These calculated values have been blurred a little, so none is exact.

The entry for Ba on Hf's site next to W on Hf's site in monoclinic HfO2 (P21/c) records the approximate DFT (r2SCAN) (0/-1) CTL above the VBM as 2.62 eV.
Going by approximate DFT (r2SCAN), the (0/-1) CTL above the VBM for the (V(Ga) + Zn(Ga)) complex in GaN (remark: Zn_Ga–v_Ga(0) can rearrange into a lower defect; the host may rearrange around Zn_Ga–v_Ga(0); Zn_Ga–v_Ga can rearrange into a lower defect) should be about 0.6 eV.
The approximate hybrid DFT (HSE06) value of the (-1/-2) CTL above the VBM for the (Y(Hf) + Ti(Hf)) complex in tetragonal HfSiO4 (I41/amd, #141) is about 4.4 eV.
Evaluating the (+1/0) CTL above the VBM for F on O's site next to N on O's site in ZrSiO4 (I41/amd) with approximate DFT (r2SCAN) gives about 1.0 eV.
[approximate hybrid DFT (HSE06)] The (0/-1) CTL above the VBM for the (Mg(Zr) + Ca(Zr)) complex in monoclinic ZrO2 (remark: the host may rearrange around Ca_Zr–Mg_Zr(0); the host may rearrange around Ca_Zr–Mg_Zr(-1)) is about 1.5 eV.
Method: approximate PBE0; property: (-1/-2) CTL above the VBM; structure: the (Zr(Al) + Y(Al)) complex in corundum (Al2O3) (remark: some electrons of Y_Al–Zr_Al(-2) may be the host's own); value: 8.1 eV.
The approximate DFT (r2SCAN) prediction for the (+3/+2) CTL above the VBM of F on O's site next to a vacancy of O in cubic Y2O3 (Ia-3) is about 1.7 eV.
For the (Al(Sn) + Al(Sn)) complex in rutile SnO2 (P42/mnm, #136), we find the approximate hybrid DFT (HSE06) (0/-1) CTL above the VBM to be about 0.65 eV.
Note that the approximate DFT (r2SCAN) (0/-2) CTL above the VBM for the (Si(N) + C(N)) complex in beta-Si3N4 (P63/m, #176) is about 3.93 eV.
System: the (In(Si) + Al(Si)) complex in Si; functional: approximate DFT (r2SCAN); (-1/-2) CTL above the VBM: about 0.81 eV.
Checked the approximate hybrid DFT (HSE06) (+3/+2) CTL above the VBM for the (Y(Zr) + C(O)) complex in monoclinic ordered Hf0.5Zr0.5O2 (Pc, #7, atomically ordered alloy) (remark: the host may rearrange around C_O–Y_Zr(+3)) and got 2.68 eV.
Here the (+1/0) CTL above the VBM for Ga on Hf's site next to Si on Hf's site in HfZrO4 (Pc, an ordered alloy) (remark: the host may rearrange around Ga_Hf–Si_Hf(+1)) is given by approximate PBE0 as 0.74 eV.
Q: What is the approximate hybrid DFT (HSE06) (+2/+1) CTL above the VBM for Si on Zr's site next to interstitial F in monoclinic ZrO2 (P21/c) (remark: Si_Zr–F_i(+1) can rearrange into a lower defect; Si_Zr–F_i can rearrange into a lower defect; the host may rearrange around Si_Zr–F_i(+1); the host may rearrange around Si_Zr–F_i(+2))? A: 0.5 eV.
